Machine-learning estimates, not calculations

{"compound": "Cmcm LaRh(001) on Cmce Ba2PdF6(100)", "method": "ML-predicted r2SCAN+rVV10", "remark": "this method failed a lab check: work of separation", "interface separation energy [J/m^2]": 1.5}
{"compound": "Nb₃Sn(100) [Pm-3n] on a Si(110) [Fd-3m] substrate", "method": "ML-predicted r2SCAN+rVV10", "remark": "this method failed a lab check: work of separation", "interface separation energy [J/m^2]": 3.3}